formula, symmetry, system, functional, remark, result
amorphous SiO₂–HfO₂ dielectric stack incorporating a layer of Ti–Rb–O with cation fractions of 75% Ti and 25% Rb, -, -, ML-r²SCAN, a learned potential made the glass; this method failed a lab check; the HfO2 is largely crystalline, threshold voltage shift -0.692 V
orthorhombic Sn₃Ga₄Au₄, Ccce, -, ML-r²SCAN, -, predicted band-gap energy 0.00 eV
orthorhombic ZrHf₂N₄, Pbcn, -, ML-DD-r2SCANH with spin-orbit coupling, -, predicted band-gap energy 1.81 eV
amorphous Zr₀.₆₂Bi₀.₃₈O₁.₈₁, -, -, ML-r2SCAN with HSE06's shift, a learned potential made the glass; this method failed a lab check, predicted Tauc gap energy E_T 3.77 eV
C9H6GeN6O2, C2/m, (100) surface, ML-r2SCAN+rVV10, -, surface energy γ 0.13 J/m²
P12O25, P21/m, O vacancy, ML-r2SCAN with HSE06 band edges, further charges may be stable, acceptor ionization energy (−/0) 4.57 eV
trigonal WSnHfSe₆, P-31m, -, ML-r2SCAN+rVV10, -, shear modulus 21.2 GPa
tetragonal neodymium oxybromide (001)/tetragonal AlInAs₂(112) [zincblende (110)] interface, -, -, ML-r2SCAN+rVV10 with HSE06 band edges, 4f levels left out, valence band step from AlInAs₂ to NdOBr -2.51 eV
LaCuCdTe3, P21/m, -, ML-r2SCAN+rVV10, -, m_e* 0.49 m_0
hexagonal Sn₉As₆OS₂(10-10) surface, P6₃/m, -, ML-r²SCAN, -, surface energy γ 0.27 J/m²
InGaAs₂(110)/ZrBi interface, -, -, ML-r2SCAN with HSE06 band edges, this method failed a lab check, electron Schottky barrier -0.20 eV
MgGa2SiAs4, P-42m, -, ML-r2SCAN+rVV10, -, shear modulus 37.9 GPa
CaTi2Rh3, P4/mmm, -, ML-r²SCAN, -, plasma energy ħω_p 3.46 eV
amorphous Te75Pb25 oxide, -, -, ML-r2SCAN+rVV10, a learned potential made the glass, elastic modulus 35.6 GPa
orthorhombic Al₂BeSiN₄(010) surface, Cmc2₁, -, ML-r²SCAN, -, VBM depth below vacuum 5.76 eV
amorphous Si45Ta40Y15 oxynitride with 25% N, -, -, ML-r2SCAN with HSE06's shift, a learned potential made the glass; this method failed a lab check, predicted Tauc gap energy E_T 3.93 eV
monoclinic V₄CdO₁₁, P2/c, -, ML-DD-r2SCANH, -, predicted band-gap energy 3.63 eV
Sr₀.₅Pb₀.₅ZrO₃/LaSc₀.₅In₀.₅O₃ interface on Ba₀.₅Sr₀.₅HfO₃(001), -, -, an ML model of a dielectric-dependent hybrid + spin-orbit coupling, this method failed a lab check, conduction band step from Sr₀.₅Pb₀.₅ZrO₃ to LaSc₀.₅In₀.₅O₃ 1.29 eV
orthorhombic MoO₂Br₂·H₂O, Pmn2₁, -, ML-r2SCAN and r2SCAN+rVV10, -, static dielectric constant 7.4
orthorhombic ZnNb₅Ti₂Ge₂C₂, Cmmm, -, ML-r²SCAN, -, plasma energy ħω_p 2.68 eV
zinc oxide (000-1)/Ta₂Ni interface, -, -, ML-r2SCAN with HSE06 band edges, this method failed a lab check, electron Schottky barrier 0.09 eV
tetragonal Ir₄RuW₅, P4₂, -, ML-r²SCAN, -, plasma energy ħω_p 6.05 eV
delafossite PtCoO₂(01-12) on full-Heusler Co₂FeSi(110), -, -, ML-r2SCAN+rVV10, this method failed a lab check, interfacial work of separation 2.81 J/m²
"a-ZrO₂/LaRh interface, interfacial oxygen 4.5 nm⁻²", -, -, ML-r²SCAN, a learned potential made the glass; this method failed a lab check, EWF 3.63 eV
"cubic boron phosphide (110)/cubic potassium magnesium fluoride (110) interface, coincidence cell 2", -, -, ML-r2SCAN+rVV10 with HSE06 band edges, -, valence band step from KMgF₃ to BP 5.88 eV
amorphous Sn65Ge21Zn14 oxide, -, -, ML-r2SCAN+rVV10, a learned potential made the glass, elastic modulus 111 GPa
amorphous SiO₂–HfO₂ dielectric stack incorporating a layer of B–W–O with cation fractions of 50% B and 50% W, -, -, ML-r²SCAN, a learned potential made the glass; this method failed a lab check; the HfO2 is largely crystalline, threshold voltage shift -0.211 V
amorphous Si₀.₄₉Y₀.₄₇Ti₀.₀₄O₁.₇₆₅, -, -, ML-r²SCAN, a learned potential made the glass, formation energy -3.36 eV atom⁻¹
cubic Co₂LiH₆, Fm-3m, -, ML-r²SCAN, -, predicted band-gap energy 0.00 eV
6H-Ir₂LuBa₃O₉, -, -, ML-r²SCAN, -, formation enthalpy -2.38 eV atom⁻¹
tetragonal HgZrHf₅Ce₂N₅, I-4m2, -, ML-LDA, -, bulk modulus K 182 GPa
amorphous Al₀.₆₇Ge₀.₃₃OxNy (N/(N+O) = 0.18), -, -, ML-r²SCAN, a learned potential made the glass, low-frequency dielectric constant 9.4